Eu2H12O16Si12 (space group P212121) / ML-r²SCAN+rVV10 shifted to the HSE06 gap / refractive-index anisotropy at 589 nm: 0.0186
Au4Ga2Y3 (space group C2/m) / ML-r2SCAN / maximum ρλ over the transport axes: 22.9 ×10⁻¹⁶ Ω m²